# Neural-network predictions

Within ML-r²SCAN with HSE06 band edges, the HfN/InAlP2(110) metal-semiconductor junction (remark: this method failed a lab check) is found to have a barrier height Φ_Bn of 1.04 eV.
Within ML-r²SCAN with HSE06 band edges, the Nb2AlC/Ge(111) metal-semiconductor junction (remark: this method failed a lab check) is found to have a barrier height Φ_Bn of 0.48 eV.
Within ML-r²SCAN with HSE06 band edges, the HfC/4H-SiC(0001) metal-semiconductor junction (remark: this method failed a lab check) is found to have a barrier height Φ_Bn of 1.46 eV.
the ScGa/AlN(0001) metal-semiconductor junction was studied in ML-r²SCAN with HSE06 band edges (remark: this method failed a lab check), where its barrier height Φ_Bn equals 2.51 eV.
Within ML-r²SCAN with HSE06 band edges, the RhPb/diamond(001) metal-semiconductor junction (remark: this method failed a lab check) is found to have a barrier height Φ_Bn of 4.41 eV.
the MoAl5/InP(001) metal-semiconductor junction was studied in ML-r²SCAN with HSE06 band edges (remark: this method failed a lab check), where its barrier height Φ_Bn equals 0.21 eV.
the Sm/β-Ga2O3(100) metal-semiconductor junction was studied in ML-r²SCAN with HSE06 band edges (remark: this method failed a lab check; 4f levels left out), where its barrier height Φ_Bn equals 0.05 eV.
Within ML-r²SCAN with HSE06 band edges, Hf2Au on Si(111), with segregated Zn (remark: this method failed a lab check) is found to have a barrier height Φ_Bn of 0.40 eV.